Estimates, from a fitted model

Table. ML-estimated band gap [eV].
Li4CuSeO6: 2.85
ordered Sr0.75Ca2.25Sb1.5P0.5: 1.51
Cd2Ba2O7: 3.18
BaY2(N2O7)2: 4.72
BaTbSi4N7 (P63mc): 4.83
Na6ZnO4: 3.40
NaLa2NbTe6: 0.42
Si1.1Mo0.9O3: 2.16
CsPb2Cl0.3Br4.7: 3.63
GaPSe4: 2.36
Ba0.9Be0.1MnH9: 2.66
Cs2RbEuCl6: 3.10
La2SiTeO4: 2.83
Na3NdSb2: 0.75
ErAgS2: 2.50
Ba2Mn0.05Ag0.95Si3: 0.16